# Approximate values from a learned model for possibly hypothetical materials

With ML-r2SCAN, we obtain for Ca4Ti15InGe15 in Pnma a bulk modulus B of 100 GPa.